Surrogate-model predictions for known or invented materials (not simulated directly):

Formula	Method	Remark	Young's modulus of elasticity [GPa]
a-Se-S-Ge (26 at.% S and 21 at.% Ge, balance Se)	ML-r2SCAN+rVV10	a learned potential made the glass	12
amorphous indium gallium aluminum tin oxide (In0.48Ga0.23Al0.2Sn0.09O1.545)	ML-r2SCAN+rVV10	a learned potential made the glass	117